Estimates, from a fitted model

compound | ML-estimated bulk modulus [GPa]
SrLiF3 | 79
Yb₅Pd₆ | 90
NH₄Rh₄O₆I [P6/mmm] | 90
SrHf₀.₃Ti₀.₇O₃ | 160
W₃O₁₀ | 100
KBrO₂ | 20
Ti₀.₆W₀.₄C | 310
MgNiGeCO₆ | 140